ML-r2SCAN+rVV10 predicts that monoclinic francium indium oxide Fr3InO3 (P2_1/c) (for T = 300 K) has an isotopically pure lattice thermal conductivity of 0.58 W/(m·K).

ML-r2SCAN+rVV10 predicts that KAgZnTe2 (I-4m2) (temperature: 300) has an average lattice thermal conductivity κL at 300 K without isotope scattering (Boltzmann transport equation, r2SCAN) of 0.55 W/(m·K).

ML-r²SCAN predicts that orthorhombic As1 Li1 O3 (Pnna) has an average lattice thermal conductivity κL at 300 K without isotope scattering (Boltzmann transport equation, r2SCAN) of 7.5 W/(m·K).

ML-r²SCAN gives orthorhombic barium sulfide BaS3 (Aea2) (for T = 300 K) an isotopically pure lattice thermal conductivity of 0.93 W/(m·K).

ML-r²SCAN gives hexagonal silver copper iron oxide AgCuFe2O4 (P-6m2) (for T = 300 K) an isotopically pure lattice thermal conductivity of 18.7 W/(m·K).

ML-r²SCAN predicts that cuprite (Cu2O) has an average lattice thermal conductivity κL at 300 K without isotope scattering (Boltzmann transport equation, r2SCAN) of 4.0 W/(m·K).

ML-r2SCAN+rVV10 predicts that HoMnPS (P21/m) (at 300 K) has an isotopically pure lattice thermal conductivity of 7.1 W/(m·K).

ML-r²SCAN gives hexagonal Ba3 Mo1 O9 Ti1 Zn1 (P6_3mc) (for T = 300 K) an isotopically pure lattice thermal conductivity of 1.96 W/(m·K).

ML-r2SCAN+rVV10 predicts that monoclinic calcium zinc selenide CaZn2Se3 (Cc) (for T = 300 K) has an isotopically pure lattice thermal conductivity of 1.69 W/(m·K).

ML-r²SCAN gives monoclinic As3 Na9 P4 S3 Ti1 (Pc) an average lattice thermal conductivity κL at 300 K without isotope scattering (Boltzmann transport equation, r2SCAN) of 0.86 W/(m·K).

ML-r2SCAN+U+rVV10 predicts that cubic cesium manganese iron chloride Cs2MnFeCl9 (Fm-3m) (for T = 300 K) has an isotopically pure lattice thermal conductivity of 0.80 W/(m·K).

ML-r2SCAN+rVV10 gives tetragonal Bi2 Hf1 Ni4 Sb2 Zr2 (P-4) an average lattice thermal conductivity κL at 300 K without isotope scattering (Boltzmann transport equation, r2SCAN) of 7.7 W/(m·K).

ML-r²SCAN gives orthorhombic samarium gallium molybdenum oxide Sm3GaMo5O21 (Pnnm) (for T = 300 K) an isotopically pure lattice thermal conductivity of 1.06 W/(m·K).

ML-r²SCAN predicts that cubic silver indium lanthanum fluoride Ag2InLaF6 (Fm-3m) (for T = 300 K) has an isotopically pure lattice thermal conductivity of 0.67 W/(m·K).

ML-r2SCAN+rVV10 predicts that monoclinic Cr2 Ge1 Se6 Tl2 (C2/m) (for T = 300 K) has an isotopically pure lattice thermal conductivity of 1.54 W/(m·K).

ML-r2SCAN+rVV10 predicts that monoclinic Cs2 N12 Pd1 (P2_1/c) has an average lattice thermal conductivity κL at 300 K without isotope scattering (Boltzmann transport equation, r2SCAN) of 0.61 W/(m·K).

ML-r²SCAN gives ScSnTe3 (P21/c) an average lattice thermal conductivity κL at 300 K without isotope scattering (Boltzmann transport equation, r2SCAN) of 0.56 W/(m·K).

ML-r2SCAN+rVV10 predicts that trigonal Co2 Ga2 Se9 Si5 (P-31m) has an average lattice thermal conductivity κL at 300 K without isotope scattering (Boltzmann transport equation, r2SCAN) of 5.8 W/(m·K).

ML-r2SCAN+rVV10 gives Mg2Al2Ti5O15 (C2/m) (at 300 K) an isotopically pure lattice thermal conductivity of 7.6 W/(m·K).

ML-r²SCAN gives tetragonal I1 O2 S2 Y3 (P4/mmm) (for T = 300 K) an isotopically pure lattice thermal conductivity of 4.1 W/(m·K).

ML-r2SCAN+rVV10 predicts that monoclinic barium tin phosphide Ba3Sn4P6 (P2_1/m) (temperature: 300) has an average lattice thermal conductivity κL at 300 K without isotope scattering (Boltzmann transport equation, r2SCAN) of 1.24 W/(m·K).

ML-r²SCAN predicts that monoclinic As4 Ba5 Ho2 O17 Zn1 (Cm) (for T = 300 K) has an isotopically pure lattice thermal conductivity of 1.34 W/(m·K).

ML-r2SCAN+U predicts that monoclinic Co3 F10 Fe2 K3 O7 (Cm) (for T = 300 K) has an isotopically pure lattice thermal conductivity of 1.36 W/(m·K).

ML-r2SCAN+rVV10 predicts that cubic As9 Ca6 Ge4 Sc1 (F-43m) (temperature: 300) has an average lattice thermal conductivity κL at 300 K without isotope scattering (Boltzmann transport equation, r2SCAN) of 1.92 W/(m·K).